ML estimates for possibly hypothetical materials:

- TiMn7O8F16 [C2/m, No. 12]: ML-r2SCAN+rVV10 mh* 6.3 m₀
- Ga0.6Si0.4O1.7/ML tungsten diselenide: ML-r2SCAN with hybrid band edges (remark: a learned potential made the glass; this method failed a lab check) conduction-band offset ΔEc (barrier for electrons) 0.11 eV
- rhodium(001) in contact with spinel-type magnesium aluminate (001): ML-r2SCAN+rVV10 (remark: this method failed a lab check) interfacial work of separation 1.14 J/m2
- Y4HfScP4 [P4/mbm, No. 127]: ML-r²SCAN unscreened plasma frequency 2.37 eV